This document contains no calculations or measurements, only machine-learned estimates of what each named method would give. Some random noise has been added.

Turning to Ru(0001) on Al2SiO5(001) (andalusite structure) with 4.1e14 atoms/cm² of C between them (remark: not checked against measurements), the surrogate r2SCAN separation energy per unit area (after relaxation, impurity kept on the side that minimizes the energy) amounts to about 0.57 J/m².
With exchange and correlation described by surrogate HSE06, the neutral-pair binding energy for the 1NN complex of a vacant W site with a single Ru adatom in monolayer WSe2 is 5.2 eV.
As for Pd(001) on Y2SiO5(-111) (X2 oxyorthosilicate structure) with 1 ML of O between them (remark: this method failed a lab check: a work of adhesion's change between two substrates), the work of adhesion (energy per area to part the interface into relaxed surfaces, leaving the impurity where the energy is lower) with surrogate r2SCAN+rVV10 comes out at about 0.69 J/m2.
Within surrogate HSE06, the defect binding energy (pair and separate parts all uncharged, positive means bound) for the Ge_Zn substitutional defect and the P-on-Zn substitution on neighbouring sites in zinc-blende ZnTe comes to 0.9 eV.
When Cu on the Si sublattice in the first coordination shell of Cr occupying one Si site in SiGe (F-43m) (remark: all defects neutral) is treated with surrogate HSE06, the pairwise binding energy is 0.2 eV.
Our surrogate HSE06 estimate of the binding energy (energy released when two neutral defects form a neutral pair) for SiGe (F-43m) with As on the Si sublattice sitting right next to the Al_i defect is 0.1 eV.
If you need the neutral-pair binding energy for the first-neighbour pair formed by one N atom in place of a host S atom and substitutional Sr on the Mo site in monolayer MoS2, surrogate HSE06 gives 0.7 eV.
System: one Fe atom in an interstitial position at the buried interface of EuSi2 (ThSi2 type)-covered Si(110) (remark: an idealized interface); functional: surrogate r2SCAN; segregation energy (negative when the best interface site is more stable than a site inside the semiconductor): -3.5 eV.
